Neural-network predictions for real and hypothetical materials (not calculations):

With ML-r2SCAN meta-GGA, we obtain for intermetallic AgNiRuGa in F4̄3m, #216 an elastic stiffness constant C44 of 91.2 GPa.

With ML-r2SCAN meta-GGA, we obtain for Sr8Pd2Pt3 in C2/m an elastic stiffness constant C44 of 15.6 GPa.

Calculations on Cu₃Te₄ (copper telluride) in Fd3̄m, #227 with ML-r2SCAN meta-GGA yield an elastic stiffness constant C44 of 15.2 GPa.

Calculations on Co5(SbO4)4 in P-1 with ML-r2SCAN+U yield an elastic stiffness constant C44 of 88.9 GPa.

With ML-r2SCAN meta-GGA, we obtain for intermetallic ZrTiZn₄ in F4̄3m, #216 an elastic stiffness constant C44 of 75.8 GPa.

Calculations on HoCuP₂ (holmium copper phosphide) in P4/nmm, #129 with ML-r2SCAN meta-GGA yield an elastic stiffness constant C44 of 64.4 GPa.

With ML-r2SCAN meta-GGA, we obtain for TiNbMoS (titanium niobium molybdenum sulfide) in P6₃mc, #186 an elastic stiffness constant C44 of 88.1 GPa.

With ML-r2SCAN+U, we obtain for HfTiVO₆ (hafnium titanium vanadium oxide) in P4₂nm, #102 an elastic stiffness constant C44 of 113.0 GPa.

Calculations on intermetallic TaNiRuGa in F4̄3m, #216 with ML-r2SCAN meta-GGA yield an elastic stiffness constant C44 of 116.8 GPa.

Calculations on FePtVO₆ (iron platinum vanadium oxide) in P3̄1c, #163 with ML-r2SCAN+U yield an elastic stiffness constant C44 of 101.5 GPa.

With ML-r2SCAN meta-GGA, we obtain for NbIn4Rh5 in P4/mmm an elastic stiffness constant C44 of 84.7 GPa.

Calculations on La5Gd10Ir4Pd6 in P4/mbm with ML-r2SCAN meta-GGA yield an elastic stiffness constant C44 of 21.9 GPa.

Calculations on intermetallic SrY₁₄Mg₁₄Ga₈ in I4₁/acd, #142 with ML-r2SCAN meta-GGA yield an elastic stiffness constant C44 of 37.4 GPa.

Calculations on Y₂Ta₆FeSi₁₆Ni₃Ir₁₂ in R3m, #160 with ML-r2SCAN meta-GGA yield an elastic stiffness constant C44 of 94.0 GPa.

Calculations on Ca₂Sn₃Se₄O₄ in R3̄m, #166 with ML-r2SCAN+rVV10 yield an elastic stiffness constant C44 of 13.2 GPa.

With ML-r2SCAN meta-GGA, we obtain for BaSr2CaPt in P4/mmm an elastic stiffness constant C44 of 12.9 GPa.

Calculations on intermetallic Y₂Rh₂Li in Immm, #71 with ML-r2SCAN meta-GGA yield an elastic stiffness constant C44 of 18.7 GPa.

Calculations on La₃Y₅S₈ (lanthanum yttrium sulfide) in R3̄m, #166 with ML-r2SCAN meta-GGA yield an elastic stiffness constant C44 of 67.2 GPa.

With ML-r2SCAN meta-GGA, we obtain for Y₆IrGe₂S₁₄ in P1, #1 an elastic stiffness constant C44 of 37.2 GPa.

With ML-r2SCAN meta-GGA, we obtain for intermetallic Ag₈RhZn₂ in C2/m, #12 an elastic stiffness constant C44 of 46.4 GPa.

Calculations on CaTiRh₂As₂ (calcium titanium rhodium arsenide) in Imm2, #44 with ML-r2SCAN meta-GGA yield an elastic stiffness constant C44 of 45.6 GPa.

Calculations on Nd2Mg2V5O15 in P2/c with ML-r2SCAN+U yield an elastic stiffness constant C44 of 75.0 GPa.

Calculations on La2Zn5NiSnPd8 in P-42m with ML-r2SCAN meta-GGA yield an elastic stiffness constant C44 of 36.0 GPa.

With ML-r2SCAN+U, we obtain for Mn₃B₇O₁₄ in R3m, #160 an elastic stiffness constant C44 of 89.2 GPa.

Calculations on ZrPt₂As (zirconium platinum arsenide) in P6₂22, #180 with ML-r2SCAN meta-GGA yield an elastic stiffness constant C44 of 49.2 GPa.

Calculations on Ce4Y4Be3Al in Pmmm with ML-r2SCAN meta-GGA yield an elastic stiffness constant C44 of 31.2 GPa.

With ML-r2SCAN meta-GGA, we obtain for intermetallic U₂Ru₂In in P4/mbm, #127 an elastic stiffness constant C44 of 40.4 GPa.

Calculations on Cu5Zn in Cmmm with ML-r2SCAN meta-GGA yield an elastic stiffness constant C44 of 90.5 GPa.

With ML-r2SCAN meta-GGA, we obtain for Ti₁₉AsS₃₆ in P3̄m1, #164 an elastic stiffness constant C44 of 19.7 GPa.

Calculations on NiYCr2O8 in C2 with ML-r2SCAN+U yield an elastic stiffness constant C44 of 37.8 GPa.

Calculations on PtZnTe₂ (platinum zinc telluride) in I4̄2d, #122 with ML-r2SCAN+rVV10 yield an elastic stiffness constant C44 of 22.6 GPa.

Calculations on intermetallic Ni₃Ir in Pm3̄n, #223 with ML-r2SCAN meta-GGA yield an elastic stiffness constant C44 of 131.3 GPa.